Estimates for ideal, clean interfaces

When a hexagonal ScTe(10-10)/rhombohedral RbTbSe2(11-20) stack is calculated with ML-estimated r2SCAN+rVV10 (remark: this method failed a lab check: work of separation), the work of separation is 0.5 J/m².
We ran ML-estimated r2SCAN+rVV10 on a CrB-type TaB(111)/hexagonal Ho(10-10) stack and found that its work of separation is 3.6 J/m².
When a hexagonal Ru2B3(10-12)/tetragonal Nb4N5(100) stack is calculated with ML-estimated r2SCAN+rVV10, the work of separation is 3 J/m².
We ran ML-estimated r2SCAN+rVV10 on a cubic GaN(111)A/hexagonal MoTe2(0001) stack and found that its work of separation is 0.6 J/m².
We ran ML-estimated r2SCAN+rVV10 on a cubic LaRu2(100)/SnSe(010) [Cmcm] stack (remark: this method failed a lab check: work of separation) and found that its work of separation is 1.7 J/m².
When Ca(111) on ZrC(001) (rock salt structure) is calculated with ML-estimated r2SCAN+rVV10 (remark: this method has passed no lab check, and failed one on pairs that react), the work of separation is 1.7 J/m².
We ran ML-estimated r2SCAN+rVV10 on a stannite-type Cu2CdGeTe4(110)/orthorhombic Y3TaO7(100) stack and found that its work of separation is 0.6 J/m².
When a hexagonal NbAu2(10-10)/cubic GaSb(110) stack is calculated with ML-estimated r2SCAN+rVV10 (remark: this method failed a lab check: work of separation), the work of separation is 2.3 J/m².
When an orthorhombic Ag3Sn(001)/hexagonal Ti2InN(10-10) stack is calculated with ML-estimated r2SCAN+rVV10, the work of separation is 1.6 J/m².
When a CuAu-type NbIr(100)/α-BaCu2Se2(001) stack is calculated with ML-estimated r2SCAN+rVV10 (remark: this method failed a lab check: work of separation), the work of separation is 3.3 J/m².
When a tetragonal FeNi(001)/trigonal NiTe2(0001) stack is calculated with ML-estimated r2SCAN+rVV10, the work of separation is 1.9 J/m².
When a SiO2(001) [I-42d]/t-HfO2(001) stack is calculated with ML-estimated r2SCAN+rVV10, the work of separation is 2.9 J/m².